Neural-network predictions for possibly hypothetical materials.

Task: estimate the ML-r²SCAN+rVV10 with HSE06 band edges result for the SiS2 (100)/Li2O (111) heterointerface.
Answer: band offset VBM(SiS2) − VBM(Li2O) -1.87 eV

Task: estimate the ML-r²SCAN with HSE06 band edges result for a substitutional Br impurity at the O site in SrCa2O9 (space group Amm2) (in the growth that favours it most) (remark: further charges may be stable).
Answer: defect formation energy with E_F halfway between the VBM and CBM 1.40 eV